Approximate values from a learned model for real and hypothetical materials (not first-principles results):

At the ML-r2SCAN level, Rb2Co3Zn [R-3m] shows a mean imaginary part of the interband dielectric function from 800 to 2500 nm of 17.9.
At the ML-r2SCAN level, ZnRh4SrSc2 [R-3m] shows a mean imaginary part of the interband dielectric function from 800 to 2500 nm of 37.5.
According to ML-r2SCAN, ordered CaSn2Ge0.5Si0.5 [P-3m1] has a mean imaginary part of the interband dielectric function from 800 to 2500 nm of 24.0.
According to ML-r2SCAN, Ru6Sn8Cu2La [Pca21] has a mean imaginary part of the interband dielectric function from 800 to 2500 nm of 20.9.
According to ML-r2SCAN, Fe2TiHfBa [I-4m2] has a mean imaginary part of the interband dielectric function from 800 to 2500 nm of 31.0.
At the ML-r2SCAN level, AuSc4TeS2 [P2/m] shows a mean imaginary part of the interband dielectric function from 800 to 2500 nm of 26.2.
According to ML-r2SCAN, Zn2Ho [P6/mmm] has a mean imaginary part of the interband dielectric function from 800 to 2500 nm of 24.3.
According to ML-r2SCAN, Zr10Ru10C19 [Cm] has a mean imaginary part of the interband dielectric function from 800 to 2500 nm of 28.3.
At the ML-r2SCAN level, ScZr6Tb2As9 [P63mc] shows a mean imaginary part of the interband dielectric function from 800 to 2500 nm of 22.6.
According to ML-r2SCAN, Mo3Nb4Ti [Pmmm] has a mean imaginary part of the interband dielectric function from 800 to 2500 nm of 51.8.
According to ML-r2SCAN, Pd5Mn [Cmmm] has a mean imaginary part of the interband dielectric function from 800 to 2500 nm of 41.5.
According to ML-r2SCAN, TiPtZnIn [F-43m] has a mean imaginary part of the interband dielectric function from 800 to 2500 nm of 19.4.
At the ML-r2SCAN level, nickel triphosphide [Fm-3m] shows a mean imaginary part of the interband dielectric function from 800 to 2500 nm of 29.5.
At the ML-r2SCAN level, RhAg3 [Pnma] shows a mean imaginary part of the interband dielectric function from 800 to 2500 nm of 48.3.
According to ML-r2SCAN, Al3AgLa4 [P4/mmm] has a mean imaginary part of the interband dielectric function from 800 to 2500 nm of 37.9.
According to ML-r²SCAN+rVV10, PtCoS [P4/nmm] has a mean imaginary part of the interband dielectric function from 800 to 2500 nm of 30.1.